# Learned estimates of DFT results for materials that may not exist (not simulated directly)

compound & symmetry & method & resistivity at 300 K [μΩ cm] \\
\hline
monoclinic La$_2$SbAsSe$_2$ & C2 & ML-PBEsol + spin-orbit coupling & 54 \\
orthorhombic LaMn$_5$Cu$_5$Pd$_9$ & Fddd & ML-r2SCAN meta-GGA & 20.6 \\
tetragonal WAu$_2$ & I4/mmm & ML-r2SCAN meta-GGA & 11.0 \\
tetragonal Y$_6$Zn$_5$Ge & I4/mmm & ML-r2SCAN meta-GGA & 79 \\
Cr3SbPd4Se4 & P213 & ML-r2SCAN meta-GGA & 101 \\
BeOs3B8 & P63/mmc & ML-DFT (PBEsol) & 13.6 \\
cubic VFeCoSi & F$\bar{4}$3m & ML-r2SCAN meta-GGA & 57 \\
tetragonal Cu$_5$SiS$_2$ & I4/mmm & ML-r2SCAN meta-GGA & 28.0 \\